| compound | theory | remark | estimated Tauc band gap [eV] |
|---|---|---|---|
| amorphous As₄Se₇₀Te₂₆ | ML-r2SCAN with HSE06's shift | a learned potential made the glass; this method failed a lab check | 0.96 |